These notes report only estimates from a machine-learned model of what the named methods would give, not calculations or measurements. Some random noise has been added.

Note on a vacancy decorated with one Al and three Se on adjacent substitutional sites in Ge: total complex binding energy (summed formation energies of the neutral constituents minus that of the neutral cluster) with ML-DFT-HSE06 is 6.9 eV.
Next is an interstitial zinc atom attached to the vacancy-centred B2V cluster in α-Ge, where ML-DFT-HSE06 puts the sequential binding energy (energy with which the preformed neutral cluster holds one further neutral interstitial) at about 4.8 eV.
The short answer is that the ML-DFT-HSE06 stepwise interstitial binding energy for interstitial silver added to the dopant-decorated vacancy PV in germanium (Ge) (remark: all defects neutral) is 3.8 eV.
For the capture energy (drop in energy on adding one neutral interstitial to the neutral cluster) for the complex formed when an interstitial oxygen atom joins the vacancy-dopant cluster Se3V in diamond cubic Si (Fd-3m), the ML-DFT-HSE06 value is 0.9 eV.
Entry for Ag on Ge's site next to interstitial Pd in diamond-cubic Ge (Fd-3m): ML-DFT-HSE06 pairing energy for neutral defects (isolated defects minus complex) = about 1.3 eV.
For the W_Ge-Ni_Ge complex in germanium (Ge), the binding energy of the complex for neutral pair from neutral constituents (energy cost of separating the pair) at the ML-DFT-HSE06 level of theory is 0.5 eV.
The binding energy of the added interstitial obtained with ML-DFT-HSE06 for the defect in diamond-cubic Ge (#227) made by adding the O_i defect to a vacant site bordered by three Te in substitutional positions (remark: all defects neutral) is 1.0 eV.
Entry for a complex of chlorine in an interstitial position and substitutional barium (Cl_i–Ba_Ge) in diamond-cubic Ge: ML-DFT-HSE06 E_bind for neutral pair from neutral constituents (> 0 is attractive) = 1.8 eV.
ML-DFT-HSE06 pairing energy (neutral defects, isolated defects minus complex) for a Co substitutional paired with a La substitutional in diamond cubic Si (Fd3̄m): 1.94 eV.
In this work, the complex binding energy (positive = bound) for neutral defects for the fluorine–lithium complex (F_Ge–Li_i) in α-Ge at the ML-DFT-HSE06 level is 1.63 eV.
Checked the ML-DFT-HSE06 interstitial trapping energy for the defect in Ge made by adding interstitial hydrogen to a single Mg4V defect (remark: all defects neutral) and got about 2.3 eV.
